Learned estimates of DFT results for possibly hypothetical materials (not simulated directly).

Calculations on orthorhombic AuSn4(001) on top of antifluorite K2Te(111) with ML-r2SCAN+rVV10 (remark: this method failed a lab check) yield a work of separation of 0.40 J/m².
With ML-DFT (r2SCAN), we obtain for the (201) surface of V16SbSe15 [Cm] a surface energy of 0.67 J/m².
Calculations on a N_O center in monoclinic BaMoO3(SeO3) [No. 14] with ML-r2SCAN with HSE06 band edges (remark: further charges may be stable) yield a transition level above valence band (0/-1) of 1.99 eV.
Calculations on monoclinic aluminum niobium telluride AlNb2Te4 [No. 14] with ML-r2SCAN+rVV10 yield a bulk modulus of 39.5 GPa.
With ML-r2SCAN+rVV10, we obtain for amorphous Si33Te33S13Se21 (remark: a learned potential made the glass) a density of 3.58 g/cm³.
Calculations on amorphous Ge32Te48Se20 with ML-DFT (r2SCAN) (remark: a learned potential made the glass) yield a static dielectric constant of 19.6.
Calculations on tetragonal ordered BiOI0.5Cl0.5 [No. 99] with ML-r2SCAN+rVV10 yield a hole mass of 0.97 m_e.
Calculations on tetragonal hafnium rhodium indium boride HfRh6InB [No. 129] with ML-DFT (r2SCAN) yield a formation energy of -0.59 eV per atom.
Calculations on tetragonal Co-Al-Rh compound CoAl12Rh3 [No. 123] with ML-hybrid DFT (HSE06) yield a predicted band gap of 0.00 eV.
With ML-HSE06 + spin-orbit coupling, we obtain for the interface of In0.8125Ga0.1875As with Al0.5Ga0.5As0.5625Sb0.4375, pseudomorphic on GaAs(001) (remark: this method failed a lab check) a hole barrier from the first layer into the second of -0.09 eV.
With ML-hybrid DFT (HSE06), we obtain for SbN3S4Cl4 [P-1] a predicted band gap of 2.92 eV.
Calculations on a dilute Cr solute in Al [Fm-3m] with ML-DFT (r2SCAN) yield a heat of solution from its element of -0.38 eV.